ML-r2SCAN predicts that BaAu2Si2 [P21/m] has a transverse sound velocity of 1.99 km s⁻¹.